{"compound": "Er₂OsAl₄Si₂", "space_group": "I4/mmm", "method": "ML-r2SCAN", "shear modulus [GPa]": 66}